Estimated by a model fitted to DFT

ML-estimated r²SCAN+rVV10 predicts that hexagonal NaO (10-10) covered by TiO2 (100) [P4_2/mnm] has an interfacial work of separation of 1.23 J m⁻².

ML-estimated r²SCAN+rVV10 predicts that Sb (0001)/N-terminated Ta2N (11−21) (remark: this method has passed no lab check, and failed one on pairs that react) has an interfacial work of separation of 0.63 J m⁻².

ML-estimated r²SCAN+rVV10 predicts that P4/mmm MnPt(101) on Cmc21 Zn2PN3(100) (remark: this method failed a lab check: work of separation) has an interfacial work of separation of 1.73 J m⁻².

ML-estimated r²SCAN+rVV10 gives P63/mmc Mg(0001) on I4/mcm Co2B(211) an interfacial work of separation of 2.81 J m⁻².

ML-estimated r²SCAN+rVV10 predicts that Ba(110) on ScPO4(100) (zircon structure) (remark: this method failed a lab check: a work of adhesion's change between two substrates) has an interfacial work of separation of 0.81 J m⁻².

ML-estimated r²SCAN+rVV10 gives hexagonal HfB2 (0001) covered by orthorhombic Ru5Si3 (010) an interfacial work of separation of 5.51 J m⁻².

ML-estimated r²SCAN+rVV10 predicts that trigonal Si3N4 (10-10) covered by tetragonal Y2BiO2 (001) (remark: this method failed a lab check: work of separation) has an interfacial work of separation of 3.02 J m⁻².

ML-estimated r²SCAN+rVV10 gives P6/mmm ThNi2(0001) on Pm-3m YbPd(111) an interfacial work of separation of 3.36 J m⁻².